These calculated values have been blurred a little, so none is exact

α-Al2O3, (C_Al + F_O) complex
functional: approximate hybrid DFT (HSE06)
remark: C_Al–F_O(-3) has rearranged away from the named sites; C_Al–F_O can rearrange into a lower defect
transition level (0/3-) above E_v: 5.33 eV